Machine-learning estimates, not calculations

## orthorhombic palladium monogermanide (111)/face-centered cubic aluminum (110)
ML-predicted r2SCAN+rVV10 results
work of separation W$_{sep}$: 2.48 J/m2

## cubic iron (110)/cubic Mg$_3$NF$_3$ (100)
ML-predicted r2SCAN+rVV10 results
remark: this method failed a lab check: work of separation
work of separation W$_{sep}$: 1.31 J/m2

## tetragonal dimolybdenum nitride (001)/orthorhombic vanadium monoboride (111)
ML-predicted r2SCAN+rVV10 results
work of separation W$_{sep}$: 4.2 J/m2

## cubic zirconium dodecaboride (111)/rhombohedral bismuth (0001)
ML-predicted r2SCAN+rVV10 results
work of separation W$_{sep}$: 1.1 J/m2